compound & symmetry & case & method & result \\
\hline
hexagonal SrZn$_2$(11$\bar{2}$2) slab & P6/mmm & - & ML-r²SCAN & surface formation energy 0.71 J/m2 \\
cubic V$_3$Ni$_2$Si & Fd$\bar{3}$m & pair of Ni_Si and Si_Ni antisite defects, charge: 0 & ML-r²SCAN & defect formation energy E$_{form}$ of a closely spaced antisite pair 0.96 eV \\